Calculated results with some random noise added

rock-salt TaC, Ti_Ta + V_Ta complex
functional: approximate r2SCAN
remark: The lowest form has the vacancy as far from the guest as the definition allows, so they may repel, and be kept together only by the definition
migration barrier (in all three dimensions): 5.18 eV

BeO, S substituting O and migrating via a O vacancy carrying total charge +2, wurtzite
functional: approximate HSE06
diffusion barrier (within the (0 0 1) plane): 2.3 eV